Estimated by a model fitted to DFT

4H-silicon carbide in P63mc, C interstitial next to Pd substituting for Si by surrogate HSE → Eb (Pd_Si^0 + C_i^+ ⇌ (Pd_Si–C_i)^+, positive = bound) 2.25 eV
theta-alumina, Cl in an interstitial position next to Be in an interstitial position by ML-estimated HSE → Eb (Be_i^0 + Cl_i^- ⇌ (Be_i–Cl_i)^-, positive = bound) 0.71 eV
cassiterite (tin dioxide), Zn substituting for Sn next to Ca substituting for Sn by surrogate HSE → Eb (Ca_Sn^- + Zn_Sn^0 ⇌ (Ca_Sn–Zn_Sn)^-, positive = bound) 1.39 eV
CuAu-I ordered In0.5Ga0.5As, O in an interstitial position next to C substituting for Ga, ordered mixed crystal by ML-HSE → Eb (neutral defects, positive = bound) 0.59 eV
aluminum nitride (AlN), N interstitial next to Cd substituting for Al by ML-HSE → Eb (Cd_Al^- + N_i^3- ⇌ (Cd_Al–N_i)^4-, positive = bound) -1.16 eV
IGZO (InGaZnO4) in P2/m, Cr in an interstitial position next to Cd substituting for Zn, ordered mixed crystal by ML-predicted HSE → Eb (Cd_Zn^0 + Cr_i^3+ ⇌ (Cd_Zn–Cr_i)^3+, positive = bound) 0.14 eV
zinc blende Si0.5Ge0.5, Ga substituting for Si next to C substituting for Si, ordered mixed crystal by surrogate HSE → Eb (neutral defects, positive = bound) 0.09 eV
tetragonal strontium titanate in I4/mcm, Y substituting for Ti next to Mn substituting for Sr by surrogate HSE → Eb (Fermi level at the host's own trapped hole's level, positive = bound) 0.33 eV
c-indium oxide, H in an interstitial position next to P substituting for In by estimated HSE → Eb (P_In^2+ + H_i^+ ⇌ (P_In–H_i)^3+, positive = bound) 0.14 eV
alpha-tin monoxide, N substituting for O next to C substituting for O by ML-HSE → Eb (neutral defects, positive = bound) 0.98 eV
zinc-blende GaP in F-43m, Be on Ga's site next to interstitial Co by surrogate HSE → Eb (p-type limit, EF = Ev, positive = bound) 0.73 eV
silicon (Si), Cu in an interstitial position next to a substitutional Ba impurity by ML-HSE → Eb (Ba_Si^- + Cu_i^+ ⇌ (Ba_Si–Cu_i)^0, positive = bound) 1.04 eV
low quartz (silica), Na in an interstitial position next to P substituting for Si by surrogate HSE → Eb (P_Si^+ + Na_i^+ ⇌ (P_Si–Na_i)^2+, positive = bound) -1.29 eV
diamond (carbon), N in an interstitial position next to H in an interstitial position by ML-HSE → Eb (H_i^0 + N_i^- ⇌ (H_i–N_i)^-, positive = bound) 2.3 eV
m-zirconia, In substituting for Zr next to Ga substituting for Zr by ML-HSE → Eb (Ga_Zr^- + In_Zr^- ⇌ (Ga_Zr–In_Zr)^2-, positive = bound) -0.02 eV
germanium (Ge), Li in an interstitial position next to a Ge interstitial by ML-HSE → Eb (p-type limit, EF = Ev, positive = bound) -0.21 eV
m-hafnium oxide, Li substituting for Hf next to B substituting for Hf by surrogate HSE → Eb (Fermi level at the host's own trapped hole's level, positive = bound) 1.24 eV
hexagonal La2O3 in P-3m1, Ba on La's site next to N on O's site by surrogate HSE → Eb (Ba_La^- + N_O^4+ ⇌ (Ba_La–N_O)^3+, positive = bound) 0.95 eV
ordered Hf0.5Zr0.5O2 in Pc, N in an interstitial position next to Ca substituting for Hf, ordered mixed crystal by surrogate HSE → Eb (Fermi level at the host's own trapped hole's level, positive = bound) -0.06 eV
wurtzite GaN in P63mc, Hf on Ga's site next to interstitial C by surrogate HSE → Eb (p-type limit, EF = Ev, positive = bound) -0.84 eV
β-Ga2O3 in C2/m, Be on Ga's site next to interstitial F by ML-estimated HSE → Eb (Be_Ga^0 + F_i^0 ⇌ (Be_Ga–F_i)^0, positive = bound) 0.99 eV
zinc-blende GaSb in F-43m, As on Ga's site next to Sr on Ga's site by ML-estimated HSE → Eb (EF = Ev + Eg/2, positive = bound) 0.46 eV
gallium arsenide (GaAs), Na substituting for Ga next to Na substituting for Ga by ML-HSE → Eb (Na_Ga^- + Na_Ga^- ⇌ (Na_Ga–Na_Ga)^2-, positive = bound) 0.25 eV